Calculated results with some random noise added

compound; space group; case; theory; complex binding energy (positive means attraction) for (F_O–Nb_Hf) (q = +1) from F_O (q = +1) + Nb_Hf (q = 0) [eV]
monoclinic HfO2; P21/c; F on O's site next to Nb on Hf's site; approximate HSE06; -0.1